A fitted model's guesses for known or invented materials:

ML-DFT-r2SCAN predicts that the (201) surface of Mg3Ta4ZnO14 (C2/c) has an energy of occupied surface states above the valence band maximum of 0.384 eV.
ML-DFT-r2SCAN predicts that a La<sub>2</sub>CdTiO<sub>6</sub>(210) slab (Fm-3m) has an energy of occupied surface states above the valence band maximum of 0.237 eV.
ML-DFT-r2SCAN predicts that an InRhO<sub>3</sub>(10-14) slab (R-3) has an energy of occupied surface states above the valence band maximum of 0.351 eV.
ML-DFT-r2SCAN gives an AgInO<sub>2</sub>(10-17) slab (R-3m) an energy of occupied surface states above the valence band maximum of 0.212 eV.
ML-DFT-r2SCAN predicts that a Bi<sub>2</sub>ZrO<sub>5</sub>(110) slab (Cmc2<sub>1</sub>) has an energy of occupied surface states above the valence band maximum of 0.158 eV.
ML-r2SCAN+U predicts that a MnMoO<sub>4</sub>(110) slab (P2/c) has an energy of occupied surface states above the valence band maximum of 0.270 eV.
ML-DFT-r2SCAN predicts that a BaAl<sub>4</sub>Te<sub>7</sub>(110) slab (Pmn2<sub>1</sub>) has an energy of occupied surface states above the valence band maximum of 0.291 eV.
ML-DFT-r2SCAN gives the (010) surface of TiCu2F8 (P21/c) an energy of occupied surface states above the valence band maximum of 0.300 eV.